Q: What does ML-DFT-r2SCAN give for amorphous Si41Ta27Y18Sc14 oxide (remark: a learned potential made the glass)?
A: The estimated bandgap energy with band tails included is 4.1 eV.

Q: What does ML-DFT-HSE06 give for Ga<sub>0.09</sub>Sb<sub>0.06</sub>Se<sub>0.41</sub>S<sub>0.44</sub> glass (remark: a learned potential made the glass)?
A: The estimated band gap excluding tail states is 1.9 eV.

Task: estimate the ML-DFT-HSE06 result for Si<sub>0.73</sub>Al<sub>0.23</sub>La<sub>0.04</sub>O<sub>1.865</sub> glass (remark: a learned potential made the glass).
Answer: estimated bandgap energy with band tails included 5.8 eV

Task: estimate the ML-DFT-r2SCAN result for Si<sub>0.84</sub>Sc<sub>0.16</sub>O<sub>1.92</sub> glass (remark: a learned potential made the glass).
Answer: estimated bandgap energy with band tails included 4.6 eV

Task: estimate the ML-DFT-r2SCAN result for Si<sub>0.7</sub>La<sub>0.26</sub>Y<sub>0.04</sub>O<sub>1.85</sub> glass (remark: a learned potential made the glass).
Answer: estimated bandgap energy with band tails included 4.5 eV

Q: What does ML-DFT-HSE06 give for Si<sub>0.19</sub>As<sub>0.13</sub>Te<sub>0.54</sub>Se<sub>0.14</sub> glass (remark: a learned potential made the glass)?
A: The estimated band gap excluding tail states is 1.7 eV.

Q: What does ML-DFT-r2SCAN give for Si<sub>0.46</sub>Ta<sub>0.36</sub>Sr<sub>0.18</sub>O<sub>2</sub> glass (remark: a learned potential made the glass)?
A: The estimated bandgap energy with band tails included is 4.0 eV.

Task: estimate the ML-r2SCAN+D3 result for Ga<sub>0.02</sub>Ge<sub>0.14</sub>Si<sub>0.08</sub>Te<sub>0.76</sub> glass (remark: a learned potential made the glass).
Answer: estimated band gap excluding tail states 1.0 eV

Task: estimate the ML-r2SCAN+D3 result for Ga<sub>0.35</sub>Sb<sub>0.1</sub>Te<sub>0.23</sub>Se<sub>0.32</sub> glass (remark: a learned potential made the glass).
Answer: estimated band gap excluding tail states 1.6 eV

Task: estimate the ML-DFT-r2SCAN result for Si<sub>0.42</sub>Al<sub>0.32</sub>Mg<sub>0.26</sub>O<sub>1.58</sub> glass (remark: a learned potential made the glass).
Answer: estimated bandgap energy with band tails included 4.3 eV

Task: estimate the ML-DFT-r2SCAN result for Al<sub>0.47</sub>Mg<sub>0.23</sub>Ta<sub>0.2</sub>Si<sub>0.1</sub>O<sub>1.635</sub> glass (remark: a learned potential made the glass).
Answer: estimated bandgap energy with band tails included 4.0 eV

Task: estimate the ML-r2SCAN+D3 result for Ge<sub>0.57</sub>As<sub>0.12</sub>Te<sub>0.08</sub>S<sub>0.23</sub> glass (remark: a learned potential made the glass).
Answer: estimated band gap excluding tail states 1.2 eV

Q: What does ML-DFT-r2SCAN give for Ta<sub>0.54</sub>Y<sub>0.46</sub>O<sub>2.04</sub> glass (remark: a learned potential made the glass)?
A: The estimated bandgap energy with band tails included is 3.9 eV.

Task: estimate the ML-DFT-HSE06 result for amorphous Sb90Sc6Y4 oxynitride with 12% N (remark: a learned potential made the glass).
Answer: estimated bandgap energy with band tails included 3.0 eV

Q: What does ML-DFT-r2SCAN give for amorphous Si51Ta35Al14 oxide (remark: a learned potential made the glass)?
A: The estimated bandgap energy with band tails included is 3.8 eV.

Q: What does ML-DFT-HSE06 give for Ga<sub>0.19</sub>Se<sub>0.81</sub> glass (remark: a learned potential made the glass)?
A: The estimated band gap excluding tail states is 1.8 eV.

Q: What does ML-DFT-HSE06 give for amorphous As72La28 oxynitride with 32% N (remark: a learned potential made the glass)?
A: The estimated bandgap energy with band tails included is 3.6 eV.

Q: What does ML-r2SCAN+D3 give for Ge<sub>0.06</sub>Sb<sub>0.28</sub>Se<sub>0.4</sub>S<sub>0.26</sub> glass (remark: a learned potential made the glass)?
A: The estimated band gap excluding tail states is 1.5 eV.

Task: estimate the ML-DFT-HSE06 result for Si<sub>0.1</sub>Sb<sub>0.12</sub>S<sub>0.78</sub> glass (remark: a learned potential made the glass).
Answer: estimated band gap excluding tail states 2.6 eV

Task: estimate the ML-DFT-r2SCAN result for a-Si–Y–La–O–N (25.9 at.% Si, 10.6 at.% Y, 2.7 at.% La, 38.9 at.% O and 21.9 at.% N) (remark: a learned potential made the glass).
Answer: estimated bandgap energy with band tails included 3.5 eV

Task: estimate the ML-DFT-r2SCAN result for TeMgLaO<sub>x</sub>N<sub>y</sub> glass (Te:Mg:La = 47:44:9, O:N = 69:31) (remark: a learned potential made the glass).
Answer: estimated bandgap energy with band tails included 2.2 eV

Q: What does ML-DFT-r2SCAN give for amorphous Si96Ta4 oxide (remark: a learned potential made the glass)?
A: The estimated bandgap energy with band tails included is 5.0 eV.

Q: What does ML-r2SCAN+D3 give for Ge<sub>0.12</sub>As<sub>0.26</sub>Se<sub>0.38</sub>S<sub>0.24</sub> glass (remark: a learned potential made the glass)?
A: The estimated band gap excluding tail states is 1.9 eV.

Task: estimate the ML-DFT-HSE06 result for Al<sub>0.7</sub>Y<sub>0.22</sub>Si<sub>0.04</sub>Ta<sub>0.04</sub>O<sub>1.56</sub> glass (remark: a learned potential made the glass).
Answer: estimated bandgap energy with band tails included 5.3 eV